Q: What does ML-r2SCAN meta-GGA give for amorphous In67Mo33 (remark: a learned potential made the glass; the modulus is about 15% above a fully relaxed glass's)?
A: The elastic modulus is 64 GPa.